At the ML-r2SCAN+rVV10 level, non-crystalline Se0.46Te0.43Sb0.11 (remark: a learned potential made the glass) shows a density of 5.27 g/cm3.

According to ML-r2SCAN+rVV10, Nb2B3 (111)/Co2MnSi (110) (remark: this method failed a lab check) has a work of separation of 4.02 J/m2.

According to ML-r²SCAN, tetragonal Cs2 K2 O5 Te1 in #136 has an εs of 9.0.

According to ML-r2SCAN+rVV10, rhombohedral Ca3 Pb4 S7 in #146 has a hole effective mass mp* of 0.64 mₑ.

According to ML-DD-RSH-CAM, antisite Li on the Cd sublattice (LiCd) in tetragonal Cd1 Li6 Mg2 S12 Sn3 in #121 (remark: further charges may be stable) has an acceptor ionization energy (0/-) of 1.28 eV.

According to ML-r²SCAN, tetragonal Cr1 Rh1 V2 in #123 has a bulk modulus B of 173 GPa.

According to ML-r2SCAN+rVV10 with HSE06 band edges, c-BN (100) covered by Ag2BaS2 (10-11) has a VBO (Ag2BaS2 − BN) of 0.12 eV.

At the ML model of a dielectric-dependent hybrid + SOC level, the β-Ga0.5Al1.5O3/β-Ga2O3 heterojunction grown on β-Al0.5In0.25Ga1.25O3(−201) (remark: this method failed a lab check) shows a VBO (β-Al1.5Ga0.5O3 − β-Ga2O3) of -0.34 eV.

At the ML-r²SCAN level, ScRh/AlN (10-10) shows an interface energy of 1.79 J/m2.

At the ML-r²SCAN level, trigonal Co2 La10 N2 O3 in #156 shows an electron-phonon resistivity at 300 K of 162 μΩ cm.

At the ML-r2SCAN+rVV10 with HSE06 band edges level, RuAl2 (001) covered by MgF2 (100) shows a VBO (MgF2 − RuAl2) of -7.04 eV.

At the ML-r²SCAN level, trigonal Ba2 La2 Mg1 O12 Ti3 in #147 (remark: without LO-TO splitting) shows an ω_max(Γ) of 777 cm^-1.

At the ML-r2SCAN+rVV10 with HSE06 band edges level, Y2SiO5 (10-1) covered by CaMoO4 (001) shows a VBO (CaMoO4 − Y2SiO5) of -0.56 eV.

According to ML-HSE06 + SOC, the AlP0.125As0.875/Ga0.25Al0.75As heterojunction grown on GaAs(001) (remark: this method failed a lab check) has a VBO (AlAs0.875P0.125 − Al0.75Ga0.25As) of -0.20 eV.

According to ML-r²SCAN, orthorhombic As1 Pt1 S2 Zn1 in #36 (remark: without LO-TO splitting) has an ω_max(Γ) of 358 cm^-1.

At the ML-r²SCAN level, LuIn on amorphous ZrO2 (remark: a learned potential made the glass) shows a work of separation with slabs frozen at the interface geometry of 3.43 J/m2.

According to ML-HSE, orthorhombic Ca1 F8 Mg2 Mo1 in #65 has a predicted energy gap of 3.56 eV.

According to ML-HSE, AlFe4TeRh2 in P21/c has a predicted energy gap of 0.00 eV.

At the ML-r2SCAN with HSE06 band edges level, ScH2 on ZnO(10-10) (remark: this method failed a lab check) shows an n-type Schottky barrier height of -0.20 eV.

At the ML-r²SCAN level, monoclinic Cs1 Li1 Mg2 O3 in #15 shows an εs of 9.7.

According to ML-r²SCAN, tetragonal Ga1 Li1 Mg1 S4 Sr1 in #82 has a hole effective mass mp* of 1.11 mₑ.

According to ML-r2SCAN with HSE06 band edges, a substitutional N impurity at the O site (NO) in monoclinic Bi1 Cs1 O4 Si1 in #11 (in the growth that favours it most) (remark: further charges may be stable) has an energy of defect formation with the Fermi level at the gap centre of 2.84 eV.

At the ML-r2SCAN+rVV10 level, monolayer arsenene on Sc(10-10) shows an unrelaxed interfacial cleavage energy of 5.82 J/m2.

According to ML-r²SCAN, a neutral vacant N site (VN) in rhombohedral Cu1 Mn3 Mo6 N2 in #155 (N-rich) has a defect formation enthalpy ΔHf of 2.02 eV.